Output of a DFT surrogate for real and hypothetical materials:

* monoclinic Ca2Ba2Ge2B [No. 12]: ML-r²SCAN modulus of rigidity 17.5 GPa